Rough figures, taken from calculations and perturbed at random

Vanadium (V, which isn't a vacancy) on Si's site next to interstitial C in 4H-SiC (space group P63mc) was studied in approximate HSE06, where its association energy ((vanadium_Si-C_i)^{+3} from vanadium_Si^{+1} + C_i^{+2}, positive if bound) equals 1.04 eV.
Within approximate HSE06, an aluminum–gallium defect pair (Al_Ga–Ga_i) in beta-Ga2O3 (space group C2/m, no. 12) is found to have an association energy (neutral pair from neutral constituents, positive if bound) of -0.18 eV.
Within approximate HSE06, a nitrogen–hydrogen defect pair (N_O–H_i) in baddeleyite-type HfO2 (remark: the host may rearrange around N_O–H_i(+5); N_O–H_i(+5) may not be converged) is found to have a (+5/+2) level relative to the valence band maximum of 0.88 eV.
A germanium–nitrogen defect pair (Ge_La–N_O) in hexagonal La2O3 was studied in approximate HSE06, where its association energy (neutral pair from neutral constituents, positive if bound) equals 2.38 eV.
Within approximate HSE06, a fluorine–nitrogen defect pair (F_O–N_O) in hafnon (HfSiO4) is found to have a (+3/+2) level relative to the valence band maximum of 0.92 eV.
Within approximate r²SCAN, S migration by the vacancy mechanism in SnO (space group P4/nmm) (tetragonal, on O's site, paired with a vacancy of O, charge 0) (remark: The lowest form's or the saddle's largest moves, in the smaller cell and then in HSE06, add up to over 0.8 Å, so HSE06's value is less sure) is found to have a barrier to migration along the (0 0 1) plane of 0.89 eV.
A gallium–nitrogen defect pair (Ga_As–N_As) in GaAs was studied in approximate HSE06, where its (-1/-2) level relative to the valence band maximum equals 1.14 eV.
A niobium–strontium defect pair (Nb_Zr–Sr_Zr) in m-ZrO2 was studied in approximate HSE06, where its (-2/-3) level relative to the valence band maximum equals 4.54 eV.
An aluminum–manganese defect pair (Al_Ga–Mn_Ga) in GaN was studied in approximate HSE06, where its (+2/+1) level relative to the valence band maximum equals 0.69 eV.
Within approximate HSE06, a nitrogen–tungsten defect pair (N_O–W_In) in bixbyite In2O3 is found to have a (+4/+2) level relative to the valence band maximum of 0.26 eV.
An aluminum–fluorine defect pair (Al_Mg–F_O) in MgO was studied in approximate HSE06, where its association energy ((Al_Mg-F_O)^{0} from Al_Mg^{+1} + F_O^{+1} + 2 e⁻, positive if bound) equals 0.94 eV.
Within approximate HSE06, a sodium–vacancy defect pair (Na_Cu–V_O) in cuprite (Cu2O) is found to have an association energy ((Na_Cu-V_O)^{0} from Na_Cu^{0} + V_O^{0}, positive if bound) of -0.28 eV.
Within approximate HSE06, O on S's site next to interstitial H in 2H-WS2 (space group P63/mmc) is found to have a (+1/0) level relative to the valence band maximum of 1.45 eV.
Within approximate HSE06, a selenium–hydrogen defect pair (Se_P–H_i) in InP is found to have a (+2/0) level's depth below the conduction band minimum of 0.13 eV.
Within approximate HSE06, N on O's site next to Zr on Al's site in α-Al2O3 (space group R-3c) is found to have an association energy ((N_O-Zr_Al)^{-2} from N_O^{-1} + Zr_Al^{-1}, positive if bound) of -0.78 eV.
A vacancy–hydrogen defect pair (V_O–H_i) in tetragonal ZrSiO4 (space group I41/amd, no. 141) was studied in approximate HSE06 (remark: the atom fills the vacancy), where its (+1/-1) level relative to the valence band maximum equals 5.44 eV.
A carbon–gallium defect pair (C_N–Ga_Al) in AlN was studied in approximate HSE06, where its association energy (Fermi level at the conduction band minimum, positive if bound) equals 0.4 eV.
Within approximate r²SCAN, V_Ti-mediated Sr_Ti diffusion in tetragonal TiO2 (space group P42/mnm, no. 136) (rutile, q = -6) (remark: The guest and the vacancy have formal charges of one sign, so they may repel, and be kept together only by the definition) is found to have a three-dimensional migration energy of 1.8 eV.
Within approximate HSE06, a sulfur–sulfur defect pair (S_C–S_C) in diamond (C) is found to have an association energy (Fermi level in the middle of the gap, positive if bound) of 0.24 eV.
Diffusion of interstitial arsenic in rhombohedral LiTaO3 (space group R3c, no. 161) (rhombohedral, q = +5) was studied in approximate r²SCAN (remark: The lowest form's or the saddle's largest moves, in the smaller cell and then in HSE06, add up to over 0.8 Å, so HSE06's value is less sure), where its three-dimensional migration energy equals 2.97 eV.
A phosphorus–phosphorus defect pair (P_Se–P_Se) in 2H-WSe2 (space group P63/mmc, no. 194) was studied in approximate HSE06 (remark: P_Se–P_Se(0) has its parts in two layers; P_Se–P_Se(-1) has its parts in two layers), where its (0/-1) level relative to the valence band maximum equals -0.64 eV.
Within approximate HSE06, an arsenic–vacancy defect pair (As_Te–V_Te) in CdTe is found to have an association energy ((As_Te-V_Te)^{+1} from As_Te^{-1} + V_Te^{+2}, positive if bound) of 0.78 eV.
Within approximate HSE06, a vacancy–oxygen defect pair (V_Si–O_i) in β-Si3N4 (remark: v_Si–O_i(-4) may not be converged; the host may rearrange around v_Si–O_i(-5); v_Si–O_i(-5) may not be converged; v_Si–O_i can rearrange into a lower defect) is found to have a (-4/-5) level relative to the valence band maximum of 4.66 eV.
Within approximate r²SCAN, diffusion of interstitial carbon in monoclinic ordered Hf0.5Zr0.5O2 (space group Pc, no. 7) (ordered ferroelectric, q = +4) is found to have a barrier to migration in the [1 0 0] direction of 1.28 eV.
Within approximate r²SCAN, Si migration by the vacancy mechanism in BAs (space group F-43m) (zinc-blende, on B's site, paired with a vacancy of B, charge -2) is found to have a three-dimensional migration energy of 3.35 eV.
A lithium–zinc defect pair (Li_Zn–Zn_Ga) in monoclinic InGaZnO4 (space group P2/m, no. 10) (compositionally ordered alloy) was studied in approximate HSE06, where its (-1/-2) level's depth below the conduction band minimum equals 1.69 eV.
Within approximate HSE06, a nitrogen–zirconium defect pair (N_O–Zr_Sc) in cubic Sc2O3 (space group Ia-3, no. 206) is found to have a (+2/+1) level relative to the valence band maximum of 1.58 eV.
V_Al-mediated In_Al diffusion in AlAs (q = -3) was studied in approximate r²SCAN, where its three-dimensional migration energy equals 2.22 eV.
Diffusion of interstitial magnesium in cubic Y3Al5O12 (space group Ia-3d, no. 230) (garnet, q = +2) was studied in approximate r²SCAN, where its three-dimensional migration energy equals 0.56 eV.
Within approximate HSE06, Se on Si's site next to Sn on Si's site in diamond cubic Si (space group Fd-3m) is found to have a (+1/0) level relative to the valence band maximum of 0.99 eV.
Within approximate HSE06, an aluminum–boron defect pair (Al_B–B_N) in h-BN (space group P63/mmc, no. 194) is found to have an association energy (Fermi level in the middle of the gap, positive if bound) of 1.05 eV.
Within approximate HSE06, a nitrogen–hydrogen defect pair (N_O–H_i) in C-type Y2O3 (remark: the host may rearrange around N_O–H_i(+5); N_O–H_i(+5) may not be converged) is found to have an association energy ((N_O-H_i)^{+5} from N_O^{+4} + H_i^{+1}, positive if bound) of -0.77 eV.